Crystal & Space group & Case & Functional & Result \\
\hline
Ni(PO$_{3}$)$_{2}$·6H$_{2}$O & P$\bar{1}$ & - & ML-r²SCAN+U+rVV10 & predicted electronic band gap 4.88 eV \\
Ba$_{4}$O$_{13}$Tm$_{6}$ & Iba2 & temperature: 300 & ML-r2SCAN meta-GGA & isotopically pure average lattice thermal conductivity at room temperature (r2SCAN, BTE) 1.90 W/mK \\